At the ML model of a dielectric-dependent hybrid with spin–orbit coupling level, Ba0.5Sr0.5TiO3/BiScO3 on SrZrO3(001) (remark: this method failed a lab check) shows a ΔEv (Ba0.5Sr0.5TiO3 relative to BiScO3) of -0.3 eV.

At the ML model of a dielectric-dependent hybrid with spin–orbit coupling level, β-Al1.25Ga0.75O3/β-Al1.5In0.5O3 on β-AlIn0.5Ga0.5O3(001) (remark: this method failed a lab check) shows a ΔEv (β-Al1.25Ga0.75O3 relative to β-Al1.5In0.5O3) of 0.1 eV.

According to an ML model of a dielectric-dependent hybrid with spin–orbit coupling, the K0.5Ag0.5TaO3/strontium stannate heterojunction grown on PrScO3(001) (remark: this method failed a lab check) has a ΔEv (K0.5Ag0.5TaO3 relative to SrSnO3) of 0.8 eV.

According to an ML model of a dielectric-dependent hybrid with spin–orbit coupling, the β-AlIn0.5Ga0.5O3/β-Al1.5In0.5O3 heterojunction grown on β-Ga2O3(001) (remark: this method failed a lab check) has a ΔEv (β-AlIn0.5Ga0.5O3 relative to β-Al1.5In0.5O3) of 0.3 eV.

At the ML model of a dielectric-dependent hybrid with spin–orbit coupling level, the barium stannate/Ba0.5Pb0.5SnO3 heterojunction grown on Ba0.5Pb0.5Hf0.25Sn0.75O3(001) (remark: this method failed a lab check) shows a ΔEv (BaSnO3 relative to Ba0.5Pb0.5SnO3) of -0.4 eV.

According to an ML model of a dielectric-dependent hybrid with spin–orbit coupling, the lanthanum scandate/BaHf0.5Sn0.5O3 heterojunction grown on PbHf0.5Sn0.5O3(001) (remark: this method failed a lab check) has a ΔEv (LaScO3 relative to BaHf0.5Sn0.5O3) of 0.5 eV.

According to an ML model of a dielectric-dependent hybrid with spin–orbit coupling, the lanthanum yttrium oxide/K0.5Na0.5SbO3 heterojunction grown on La0.5Bi0.5ScO3(001) (remark: this method failed a lab check) has a ΔEv (LaYO3 relative to K0.5Na0.5SbO3) of 0.4 eV.

At the ML model of a dielectric-dependent hybrid with spin–orbit coupling level, the yttrium scandate/Y0.5Bi0.5ScO3 heterojunction grown on KNbO3(001) (remark: this method failed a lab check) shows a ΔEv (YScO3 relative to Y0.5Bi0.5ScO3) of -0.9 eV.

At the ML model of a dielectric-dependent hybrid with spin–orbit coupling level, SrTiO3/PbHf0.5Ti0.5O3 on LaScO3(001) (remark: this method failed a lab check) shows a ΔEv (SrTiO3 relative to PbHf0.5Ti0.5O3) of -0.6 eV.

At the ML model of a dielectric-dependent hybrid with spin–orbit coupling level, the β-Al0.75In0.25GaO3/β-Al0.5Ga1.5O3 heterojunction grown on β-Al0.25In0.25Ga1.5O3(001) (remark: this method failed a lab check) shows a ΔEv (β-Al0.75In0.25GaO3 relative to β-Al0.5Ga1.5O3) of -0.1 eV.

At the ML model of a dielectric-dependent hybrid with spin–orbit coupling level, the KTa0.5Nb0.5O3/lanthanum aluminate heterojunction grown on LaScO3(001) (remark: this method failed a lab check) shows a ΔEv (KTa0.5Nb0.5O3 relative to LaAlO3) of 0.0 eV.

At the ML model of a dielectric-dependent hybrid with spin–orbit coupling level, the KTa0.5Sb0.5O3/PbHf0.25Sn0.75O3 heterojunction grown on PbSnO3(001) (remark: this method failed a lab check) shows a ΔEv (KTa0.5Sb0.5O3 relative to PbHf0.25Sn0.75O3) of -1.0 eV.

At the ML model of a dielectric-dependent hybrid with spin–orbit coupling level, the β-Al1.25In0.25Ga0.5O3/β-Al0.25In0.5Ga1.25O3 heterojunction grown on β-Al0.5Ga1.5O3(001) (remark: this method failed a lab check) shows a ΔEv (β-Al1.25In0.25Ga0.5O3 relative to β-Al0.25In0.5Ga1.25O3) of -0.4 eV.

According to an ML model of a dielectric-dependent hybrid with spin–orbit coupling, the sodium antimonate/BaZr0.75Sn0.25O3 heterojunction grown on PbGeO3(001) (remark: this method failed a lab check) has a ΔEv (NaSbO3 relative to BaZr0.75Sn0.25O3) of -0.6 eV.

According to an ML model of a dielectric-dependent hybrid with spin–orbit coupling, β-Al1.5Ga0.5O3/β-Al0.75In0.25GaO3 on β-Al1.25In0.5Ga0.25O3(−201) (remark: this method failed a lab check) has a ΔEv (β-Al1.5Ga0.5O3 relative to β-Al0.75In0.25GaO3) of -0.4 eV.

According to an ML model of a dielectric-dependent hybrid with spin–orbit coupling, the β-Al1.25Ga0.75O3/β-Al1.25In0.5Ga0.25O3 heterojunction grown on β-Al1.5Ga0.5O3(010) (remark: this method failed a lab check) has a ΔEv (β-Al1.25Ga0.75O3 relative to β-Al1.25In0.5Ga0.25O3) of 0.0 eV.

At the ML model of a dielectric-dependent hybrid with spin–orbit coupling level, the KTa0.25Sb0.75O3/K0.5Na0.5TaO3 heterojunction grown on SrTiO3(001) (remark: this method failed a lab check) shows a ΔEv (KTa0.25Sb0.75O3 relative to K0.5Na0.5TaO3) of -0.4 eV.

According to an ML model of a dielectric-dependent hybrid with spin–orbit coupling, the YSc0.75In0.25O3/Sr0.5Pb0.5Hf0.75Sn0.25O3 heterojunction grown on SrHfO3(001) (remark: this method failed a lab check) has a ΔEv (YSc0.75In0.25O3 relative to Sr0.5Pb0.5Hf0.75Sn0.25O3) of -0.6 eV.

According to an ML model of a dielectric-dependent hybrid with spin–orbit coupling, KTa0.5Sb0.5O3/KTaO3 on SrTiO3(001) (remark: this method failed a lab check) has a ΔEv (KTa0.5Sb0.5O3 relative to KTaO3) of -0.4 eV.

At the ML model of a dielectric-dependent hybrid with spin–orbit coupling level, the β-Ga2O3/β-Al1.5In0.5O3 heterojunction grown on β-AlIn0.25Ga0.75O3(001) (remark: this method failed a lab check) shows a ΔEv (β-Ga2O3 relative to β-Al1.5In0.5O3) of 0.2 eV.

According to an ML model of a dielectric-dependent hybrid with spin–orbit coupling, the β-Ga2O3/β-Al0.75In0.5Ga0.75O3 heterojunction grown on β-Ga2O3(010) (remark: this method failed a lab check) has a ΔEv (β-Ga2O3 relative to β-Al0.75In0.5Ga0.75O3) of -0.1 eV.

At the ML model of a dielectric-dependent hybrid with spin–orbit coupling level, the yttrium scandate/silver niobate heterojunction grown on SrTiO3(001) (remark: this method failed a lab check) shows a ΔEv (YScO3 relative to AgNbO3) of -1.0 eV.

According to an ML model of a dielectric-dependent hybrid with spin–orbit coupling, β-Al0.75Ga1.25O3/β-Al1.25Ga0.75O3 on β-Al0.25Ga1.75O3(010) (remark: this method failed a lab check) has a ΔEv (β-Al0.75Ga1.25O3 relative to β-Al1.25Ga0.75O3) of 0.1 eV.

At the ML model of a dielectric-dependent hybrid with spin–orbit coupling level, YLuO3/PbZr0.75Ti0.25O3 on SrSnO3(001) (remark: this method failed a lab check) shows a ΔEv (YLuO3 relative to PbZr0.75Ti0.25O3) of -0.4 eV.

At the ML model of a dielectric-dependent hybrid with spin–orbit coupling level, the calcium titanate/silver tantalate heterojunction grown on LaInO3(001) (remark: this method failed a lab check) shows a ΔEv (CaTiO3 relative to AgTaO3) of -0.3 eV.

At the ML model of a dielectric-dependent hybrid with spin–orbit coupling level, the strontium hafnate/silver tantalate heterojunction grown on CaHfO3(001) (remark: this method failed a lab check) shows a ΔEv (SrHfO3 relative to AgTaO3) of -1.0 eV.

According to an ML model of a dielectric-dependent hybrid with spin–orbit coupling, the β-AlIn0.5Ga0.5O3/β-Al0.75Ga1.25O3 heterojunction grown on β-Al0.25In0.25Ga1.5O3(010) (remark: this method failed a lab check) has a ΔEv (β-AlIn0.5Ga0.5O3 relative to β-Al0.75Ga1.25O3) of -0.1 eV.

According to an ML model of a dielectric-dependent hybrid with spin–orbit coupling, the lanthanum indate/lanthanum yttrium oxide heterojunction grown on PbZr0.75Ti0.25O3(001) (remark: this method failed a lab check) has a ΔEv (LaInO3 relative to LaYO3) of 0.2 eV.

At the ML model of a dielectric-dependent hybrid with spin–orbit coupling level, the β-Al0.25In0.25Ga1.5O3/β-AlGaO3 heterojunction grown on β-Al0.75Ga1.25O3(010) (remark: this method failed a lab check) shows a ΔEv (β-Al0.25In0.25Ga1.5O3 relative to β-AlGaO3) of 0.1 eV.

According to an ML model of a dielectric-dependent hybrid with spin–orbit coupling, K0.5Na0.5TaO3/SrHfO3 on SrTiO3(001) (remark: this method failed a lab check) has a ΔEv (K0.5Na0.5TaO3 relative to SrHfO3) of 0.1 eV.

At the ML model of a dielectric-dependent hybrid with spin–orbit coupling level, the lead metastannate/SrZr0.25Hf0.75O3 heterojunction grown on LaSc0.75In0.25O3(001) (remark: this method failed a lab check) shows a ΔEv (PbSnO3 relative to SrZr0.25Hf0.75O3) of 1.0 eV.

According to an ML model of a dielectric-dependent hybrid with spin–orbit coupling, the silver niobate/strontium zirconate heterojunction grown on LSAT(001) (remark: this method failed a lab check) has a ΔEv (AgNbO3 relative to SrZrO3) of 1.4 eV.